Surrogate-model predictions

{"compound": "Cu3Al(100)/FeBO3(10-11) stack", "method": "ML-predicted r2SCAN+rVV10", "remark": "this method failed a lab check: work of separation", "work of separation [J/m²]": 1.69}
{"compound": "MgPd(111)/InTe(111) stack", "method": "ML-predicted r2SCAN+rVV10", "work of separation [J/m²]": 2.35}
{"compound": "LaBi(100)/PaIr3(100) stack", "method": "ML-predicted r2SCAN+rVV10", "work of separation [J/m²]": 2.66}
{"compound": "VB(010)/Ni3P(110) stack", "method": "ML-predicted r2SCAN+rVV10", "work of separation [J/m²]": 5.09}
{"compound": "Pb(001) on NbC(110) (rock salt structure)", "method": "ML-predicted r2SCAN+rVV10", "remark": "this method has passed no lab check, and failed one on pairs that react", "work of separation [J/m²]": 1.86}
{"compound": "P4/mmm CuAu(101) on R-3m TlSbTe2(11-20)", "method": "ML-predicted r2SCAN+rVV10", "remark": "this method failed a lab check: work of separation", "work of separation [J/m²]": 1.03}
{"compound": "BaMoO3(100)/MoB2(10-14) stack", "method": "ML-predicted r2SCAN+rVV10", "work of separation [J/m²]": 2.15}
{"compound": "RhSi(111)/Cu2SnTe3(101) stack", "method": "ML-predicted r2SCAN+rVV10", "work of separation [J/m²]": 1.91}
{"compound": "Be(0001) on ZnF2(110) (rutile structure)", "method": "ML-predicted r2SCAN+rVV10", "remark": "this method failed a lab check: a work of adhesion's change between two substrates", "work of separation [J/m²]": 0.69}
{"compound": "Ag(111)/TaNi3(100) stack", "method": "ML-predicted r2SCAN+rVV10", "work of separation [J/m²]": 2.99}
{"compound": "Fm-3m Ag(111) on Fm-3m Ir2P(110)", "method": "ML-predicted r2SCAN+rVV10", "work of separation [J/m²]": 2.47}
{"compound": "Cd(0001) on Sn-ended Zr2SnC(0001) (211 MAX structure)", "method": "ML-predicted r2SCAN+rVV10", "remark": "this method has passed no lab check, and failed one on pairs that react", "work of separation [J/m²]": 1.3}